Estimated by a model fitted to DFT

crystal  method  remark  result
MgAl2Se4(0001) [R-3m]/SrCl2(111) [Fm-3m] junction  ML-r2SCAN+rVV10  -  separation work 0.2 J/m2
Tl(0001) deposited on MgO(001)  ML-r2SCAN+rVV10  this method failed a lab check: a work of adhesion's change between two substrates  ideal work of separation (W_sep) 0.4 J/m2
BaBiO3(111) [C2/m]/CuGaSe2(101) [I-42d] junction  ML-r2SCAN+rVV10  -  separation work 1.1 J/m2
Rb2Se3(010) [Cmc2_1]/Cu2ZnSnS4(001) [I-4] junction  ML-r2SCAN+rVV10  -  separation work 0.8 J/m2
Cmcm YGe3(010) on Pnma LaInO3(100)  ML-r2SCAN+rVV10  this method failed a lab check: work of separation  separation work 2.3 J/m2
Li(110) deposited on Si-terminated RuSi(111)  ML-r2SCAN+rVV10  this method has passed no lab check, and failed one on pairs that react  ideal work of separation (W_sep) 2.5 J/m2
HfZrO4(001) [P-1] [baddeleyite (001)]/LaBO3(101) [Pnma] junction  ML-r2SCAN+rVV10  -  separation work 1.5 J/m2
Mo3Si(100) [Pm-3n]/TaO2(100) [P4_2/mnm] junction  ML-r2SCAN+rVV10  -  separation work 2.6 J/m2
LaPd3(100) [Pm-3m]/AgGaS2(101) [I-42d] junction  ML-r2SCAN+rVV10  this method failed a lab check: work of separation  separation work 2 J/m2
TmIn3(110) [Pm-3m]/Ir(111) [Fm-3m] junction  ML-r2SCAN+rVV10  -  separation work 3.5 J/m2
CaCl2(010) [Pnnm]/YOF(01-12) [R-3m] junction  ML-r2SCAN+rVV10  -  separation work 0.4 J/m2
P63/mmc La(0001) on P4/mmm TiAl(101)  ML-r2SCAN+rVV10  -  separation work 2.4 J/m2
YGe3(010) [Cmcm]/CuGaO2(01-12) [R-3m] junction  ML-r2SCAN+rVV10  this method failed a lab check: work of separation  separation work 1.6 J/m2
CsPbBr3(100) [Pm-3m]/SrBi2O4(100) [C2/m] junction  ML-r2SCAN+rVV10  -  separation work 0.3 J/m2
Al(001) deposited on IrSi(011)  ML-r2SCAN+rVV10  this method has passed no lab check, and failed one on pairs that react  ideal work of separation (W_sep) 2.7 J/m2
Cmcm KCuO2(110) on I-42d CuInS2(101)  ML-r2SCAN+rVV10  -  separation work 0.6 J/m2
P41212 Ti5Si4(101) on Fm-3m TiN(100)  ML-r2SCAN+rVV10  -  separation work 2.4 J/m2
PtAl(110) [P2_13]/Pd2Ge(10-10) [P-62m] junction  ML-r2SCAN+rVV10  -  separation work 3.1 J/m2
Zr(0001) deposited on YSi(010)  ML-r2SCAN+rVV10  this method has passed no lab check, and failed one on pairs that react  ideal work of separation (W_sep) 2.4 J/m2
NdS2(100) [P2_1/c]/MgO(100) [Fm-3m] junction  ML-r2SCAN+rVV10  -  separation work 0.6 J/m2
P-3m1 PtSe2(0001) on Fddd TiGe2(010)  ML-r2SCAN+rVV10  -  separation work 0.6 J/m2
HfB2(0001) [P6/mmm]/ZrN(100) [Fm-3m] junction  ML-r2SCAN+rVV10  -  separation work 3.2 J/m2
I4/mcm Nb5Si3(101) on P-62m Pt2Ge(11-21)  ML-r2SCAN+rVV10  -  separation work 4 J/m2
Fm-3m Pd(111) on P63/mcm Ti5Si3(0001)  ML-r2SCAN+rVV10  -  separation work 4.7 J/m2
VB(010) [Cmcm]/AgBr(100) [Fm-3m] junction  ML-r2SCAN+rVV10  this method failed a lab check: work of separation  separation work 1.6 J/m2
LaPt2(110) [Fd-3m]/Nb2GaC(10-10) [P6_3/mmc] junction  ML-r2SCAN+rVV10  -  separation work 2.3 J/m2
Os(0001) deposited on YSi(010)  ML-r2SCAN+rVV10  this method has passed no lab check, and failed one on pairs that react  ideal work of separation (W_sep) 3 J/m2
Nb(110) deposited on Ti-terminated TiB2(0001)  ML-r2SCAN+rVV10  this method has passed no lab check, and failed one on pairs that react  ideal work of separation (W_sep) 4.9 J/m2
InF3(10-14) [R-3c]/Ba3GeO(010) [Pnma] junction  ML-r2SCAN+rVV10  -  separation work 1.9 J/m2
Pb3O4(100) [Pbam]/HfO2(11-1) [P2_1/c] junction  ML-r2SCAN+rVV10  -  separation work 1.1 J/m2
CoB(110) [Pnma]/La2O3(110) [Ia-3] junction  ML-r2SCAN+rVV10  this method failed a lab check: work of separation  separation work 2.1 J/m2
Cu2S(100) [P4_32_12]/ZnGeAs2(110) [I-42d] junction  ML-r2SCAN+rVV10  -  separation work 0.6 J/m2